Estimated by a model fitted to DFT

We ran ML-estimated r2SCAN+rVV10 on Pm3̄m NiAl(110) on Fm3̄m Pb(111) and found that its work of separation (WoS) is 1.7 J/m2.

We ran ML-estimated r2SCAN+rVV10 on P4/nmm HfSiS(001) on Pca21 ZrO2(100) (remark: this method failed a lab check: work of separation) and found that its work of separation (WoS) is 2 J/m2.

We ran ML-estimated r2SCAN+rVV10 on I4/mmm WSi₂(001) on Cmce Ga(001) and found that its work of separation (WoS) is 1.9 J/m2.

We ran ML-estimated r2SCAN+rVV10 on I4₁/amd YSi₂(001) on Im3̄m Na(110) and found that its work of separation (WoS) is 1.2 J/m2.

We ran ML-estimated r2SCAN+rVV10 on P6₃/mmc Nb₄AlC₃(0001) on P6̄2m Pd₂Si(112̄1) and found that its work of separation (WoS) is 4 J/m2.

We ran ML-estimated r2SCAN+rVV10 on Im3̄m V(100) on Pnnm OsAs₂(010) (remark: this method failed a lab check: work of separation) and found that its work of separation (WoS) is 3.9 J/m2.

When P6₃/mmc ScTe(101̄1) on Pm3̄m LiTl(110) is calculated with ML-estimated r2SCAN+rVV10, the work of separation (WoS) is 1 J/m2.

When I4/m Ti₅Se₄(110) on Fd3̄m Ge(111) is calculated with ML-estimated r2SCAN+rVV10 (remark: this method failed a lab check: work of separation), the work of separation (WoS) is 1.1 J/m2.